Surrogate-model predictions

Task: estimate the ML-estimated r²SCAN+rVV10 result for PtSn(10-10) on TiNb₃O₆(10-11) (remark: this method failed a lab check: work of separation).
Answer: work of interfacial separation 0.81 J/m2

Task: estimate the ML-estimated r²SCAN+rVV10 result for samarium(0001) on Mo₃B₂(110).
Answer: work of interfacial separation 3.99 J/m2

Q: What does ML-estimated r²SCAN+rVV10 give for diplatinum silicide (112) on lanthanum copper oxyselenide (100) (remark: this method failed a lab check: work of separation)?
A: The work of interfacial separation is 1.16 J/m2.

Q: What does ML-estimated r²SCAN+rVV10 give for titanium disilicide (111) (Fddd) on ruthenium(10-10)?
A: The work of interfacial separation is 4.74 J/m2.

Task: estimate the ML-estimated r²SCAN+rVV10 result for copper(100) on orthorhombic barium titanate (100) (remark: this method failed a lab check: work of separation).
Answer: work of interfacial separation 1.45 J/m2

Task: estimate the ML-estimated r²SCAN+rVV10 result for iron platinum (101) on Ta₂Se(001).
Answer: work of interfacial separation 1.18 J/m2

Q: What does ML-estimated r²SCAN+rVV10 give for Fm-3m PtSn2(111) on Fm-3m KH(100) (remark: this method failed a lab check: work of separation)?
A: The work of interfacial separation is 0.6 J/m2.

Q: What does ML-estimated r²SCAN+rVV10 give for cobalt(0001)/palladium silicide (10−11) (remark: this method has passed no lab check, and failed one on pairs that react)?
A: The work of separation (WoS) is 2.98 J/m2.

Task: estimate the ML-estimated r²SCAN+rVV10 result for lithium(110) on cubic hafnium oxide (111) (remark: this method failed a lab check: work of separation).
Answer: work of interfacial separation 1.22 J/m2

Task: estimate the ML-estimated r²SCAN+rVV10 result for P63/mmc Mo2GaC(0001) on I4/mcm Ir3Si(101).
Answer: work of interfacial separation 5.89 J/m2

Q: What does ML-estimated r²SCAN+rVV10 give for dicesium trisulfide (010) on barium tungstate (112)?
A: The work of interfacial separation is 0.51 J/m2.

Q: What does ML-estimated r²SCAN+rVV10 give for tantalum(110) on platinum digermanide (010)?
A: The work of interfacial separation is 3.76 J/m2.

Task: estimate the ML-estimated r²SCAN+rVV10 result for I4/mmm In(001) on P63/mcm Hf5Ge3(0001).
Answer: work of interfacial separation 2.39 J/m2

Q: What does ML-estimated r²SCAN+rVV10 give for Cr₅B₃(112) on praseodymium(0001)?
A: The work of interfacial separation is 3.49 J/m2.

Q: What does ML-estimated r²SCAN+rVV10 give for scandium monosilicide (001) on NbGa₃(001)?
A: The work of interfacial separation is 2.48 J/m2.

Q: What does ML-estimated r²SCAN+rVV10 give for scandium monogermanide (010) on ruthenium diboride (001)?
A: The work of interfacial separation is 3.31 J/m2.

Q: What does ML-estimated r²SCAN+rVV10 give for Fm-3m Cu(100) on I4/m Hf5Te4(110)?
A: The work of interfacial separation is 1.8 J/m2.

Q: What does ML-estimated r²SCAN+rVV10 give for gadolinium titanate (110) on lithium selenide (110)?
A: The work of interfacial separation is 0.8 J/m2.

Task: estimate the ML-estimated r²SCAN+rVV10 result for lead(100) on germanium(100) (remark: this method failed a lab check: work of separation).
Answer: work of interfacial separation 1.02 J/m2

Task: estimate the ML-estimated r²SCAN+rVV10 result for Co₂MnSi(111) on Ca₄Sb₂O(001) (remark: this method failed a lab check: work of separation).
Answer: work of interfacial separation 1.69 J/m2

Task: estimate the ML-estimated r²SCAN+rVV10 result for Zr₅Si₃(10-10) on strontium metatantalate (100) (remark: this method failed a lab check: work of separation).
Answer: work of interfacial separation 2.09 J/m2

Task: estimate the ML-estimated r²SCAN+rVV10 result for P213 PdGa(111) on P63mc InN(10-10) (remark: this method failed a lab check: work of separation).
Answer: work of interfacial separation 2.48 J/m2

Task: estimate the ML-estimated r²SCAN+rVV10 result for SrMg₂Bi₂(0001) on Cs₂Se₃(110).
Answer: work of interfacial separation 0.43 J/m2

Task: estimate the ML-estimated r²SCAN+rVV10 result for Nb₃S₄(11-20) on hafnium diboride (11-20).
Answer: work of interfacial separation 2.04 J/m2